Learned estimates of DFT results for known or invented materials (not calculations):

ML-r2SCAN predicts that SmSbO4 [P-1, triclinic] (remark: 4f levels left out) has an estimated bandgap energy of 3.24 eV. ML-r2SCAN predicts that Cu2Mo3Se4 [C222, orthorhombic] has an estimated bandgap energy of 0.00 eV.